Machine-learning estimates, not calculations

compound	symmetry	case	theory	result
α-quartz SiO2	-	C substituting for O immediately neighbouring substitutional Sc on the Si site	ML-predicted HSE06	energy lowering upon pairing, C_O(+2) + Sc_Si(-1) → C_O–Sc_Si(+1) 3.95 eV
4H-SiC	-	Al_Si-F_C complex	estimated HSE06	binding energy (positive if they attract) (Fermi level at the valence band's top) 2.13 eV
silicon	-	complex of the N-on-Si substitution and an extra Fe atom between lattice sites at nearest-neighbour separation	surrogate HSE06	binding energy (positive if they attract) (N_Si(0) + Fe_i(+1) → N_Si–Fe_i(+1)) 1.02 eV
2H-MoS2	-	vacancy on the S sublattice as a nearest neighbour of the N_i defect	ML-predicted HSE06	binding energy (positive if they attract) (v_S(-1) + N_i(0) → v_S–N_i(-1)) 2.22 eV
monoclinic HfO2	P21/c	Sr substituting for Hf beside a Fe atom occupying a Hf site	surrogate HSE06	reaction energy gain for Fe_Hf(+1) + Sr_Hf(0) → Fe_Hf–Sr_Hf(+1) 0.71 eV
hexagonal La2O3	-	Cl on O's site next to interstitial Na	ML-estimated HSE06	neutral complex dissociation energy 0.36 eV
θ-Al2O3	-	first-neighbour pair formed by one F atom in an interstitial position and interstitial Cl	ML-HSE06	complex binding energy for total charge -1 0.56 eV
β-Si3N4	-	Nb on Si's site next to Ti on Si's site	surrogate HSE06	neutral complex dissociation energy 0.61 eV
wurtzite GaN	P63mc	Na at a Ga site paired with interstitial K	surrogate HSE06	pair binding energy at total charge +1 0.6 eV
diamond-cubic Ge	-	Be_Ge substitutional defect adjacent to one S atom in place of a host Ge atom	estimated HSE06	binding energy in the neutral charge state 2.16 eV
zincite (ZnO)	-	nearest-neighbor pair of a V_Zn vacancy and a C atom occupying an O site	estimated HSE06	binding energy (positive if they attract) (C_O(+4) + v_Zn(+1) → C_O–v_Zn(+5)) 6.03 eV
zinc-blende GaP	-	N on P's site next to Ti on Ga's site	surrogate HSE06	binding energy of the 0 complex 0.33 eV
hafnon, HfSiO4	-	complex of substitutional carbon on the oxygen sublattice and a Cl_i interstitial	estimated HSE06	binding energy (positive if they attract) (between neutral defects) 2.85 eV
rock-salt MgO	-	Mn at an interstitial site immediately neighbouring the N interstitial	ML-HSE06	neutral-state association energy 2.95 eV
wurtzite AlN	P63mc	Na on Al's site next to O on N's site	ML-predicted HSE06	binding energy of the +1 complex 1.21 eV
rutile SnO2	P42/mnm	In_Sn-P_Sn complex	surrogate HSE06	energy released by the reaction In_Sn(-1) + P_Sn(+1) → In_Sn–P_Sn(0) 0.68 eV